1. rock-salt strontium polonide(100) surface: ML-r²SCAN ionization energy 4.57 eV
2. Sr₂MgAsP(010) surface [C2/m]: ML-r²SCAN ionization energy 3.45 eV
3. HgZnTeSe(11-20) surface [R3m]: ML-r2SCAN+rVV10 ionization energy 5.39 eV
4. CdBe₃S₄(102) surface [I-42m]: ML-r2SCAN+rVV10 ionization energy 6.58 eV